Estimates, from a fitted model

Pt4Sc5Si6 displays an ML-estimated Debye characteristic temperature of 360 K.